crystal	symmetry	method	result
intermetallic Fe₄Ni₃Ru₂Rh₂₇	Cmmm	ML-r²SCAN	maximum plasma frequency 4.12 eV
Co₂Sr₂Ge₂C	C2/m	ML-r²SCAN	E 95 GPa
YHf2B6	Cm	ML-r²SCAN	daylight transmission at 10 nm thickness 29.7 %
PdTi₃S₆ (palladium titanium sulfide)	P-31c	ML-r²SCAN	mean interband ε″ (800–2500 nm) 22.9